Neural-network predictions for known or invented materials (not simulated directly)

ML-r²SCAN gives an amorphous SiO2–HfO2 dielectric stack incorporating a layer of V–Ga–O with cation fractions of 75% V and 25% Ga (remark: a learned potential made the glass; this method failed a lab check; the HfO2 is largely crystalline) a threshold voltage shift ΔV_th of -0.105 V.
ML-r²SCAN gives amorphous SiO2/HfO2 with an oxide layer of 50% Ta and 50% V (remark: a learned potential made the glass; this method failed a lab check; the HfO2 is largely crystalline) a threshold voltage shift ΔV_th of -0.288 V.
ML-r²SCAN predicts that an amorphous SiO2/HfO2 gate stack with AgO_x dipole layer (remark: a learned potential made the glass; this method failed a lab check; the HfO2 is largely crystalline) has a threshold voltage shift ΔV_th of -0.945 V.
ML-r²SCAN gives amorphous SiO2/HfO2 with an oxide layer of 50% La and 50% W (remark: a learned potential made the glass; this method failed a lab check; the HfO2 is largely crystalline) a threshold voltage shift ΔV_th of -0.418 V.
ML-r²SCAN predicts that an amorphous SiO2–HfO2 dielectric stack incorporating a layer of Ba–Pm–O with cation fractions of 50% Ba and 50% Pm (remark: a learned potential made the glass; this method failed a lab check; the HfO2 is largely crystalline) has a threshold voltage shift ΔV_th of -1.023 V.
ML-r²SCAN predicts that an amorphous SiO2–HfO2 dielectric stack incorporating a layer of Sn–Tl–O with cation fractions of 75% Sn and 25% Tl (remark: a learned potential made the glass; this method failed a lab check; the HfO2 is largely crystalline) has a threshold voltage shift ΔV_th of -0.335 V.
ML-r²SCAN predicts that an amorphous SiO2–HfO2 dielectric stack incorporating a layer of Gd–Ra–O with cation fractions of 75% Gd and 25% Ra (remark: a learned potential made the glass; this method failed a lab check; the HfO2 is largely crystalline) has a threshold voltage shift ΔV_th of -0.667 V.
ML-r²SCAN predicts that an amorphous SiO2–HfO2 dielectric stack incorporating a layer of Ta–Pr–O with cation fractions of 50% Ta and 50% Pr (remark: a learned potential made the glass; this method failed a lab check; the HfO2 is largely crystalline) has a threshold voltage shift ΔV_th of -0.326 V.
ML-r²SCAN gives an amorphous SiO2–HfO2 dielectric stack incorporating a layer of Tm–Y–O with cation fractions of 75% Tm and 25% Y (remark: a learned potential made the glass; this method failed a lab check; the HfO2 is largely crystalline) a threshold voltage shift ΔV_th of -0.280 V.
ML-r²SCAN gives an amorphous SiO2–HfO2 dielectric stack incorporating a layer of Y–Th–O with cation fractions of 50% Y and 50% Th (remark: a learned potential made the glass; this method failed a lab check; the HfO2 is largely crystalline) a threshold voltage shift ΔV_th of -0.377 V.
ML-r²SCAN predicts that an amorphous SiO2/HfO2 stack with a layer of phosphorus oxide at a cation areal density of 3.6×10¹⁴ cm⁻² (remark: a learned potential made the glass; this method failed a lab check; the HfO2 is largely crystalline) has a threshold voltage shift ΔV_th of -0.478 V.
ML-r²SCAN gives an amorphous SiO2–HfO2 dielectric stack incorporating a layer of Be–Lu–O with cation fractions of 75% Be and 25% Lu (remark: a learned potential made the glass; this method failed a lab check; the HfO2 is largely crystalline) a threshold voltage shift ΔV_th of -0.034 V.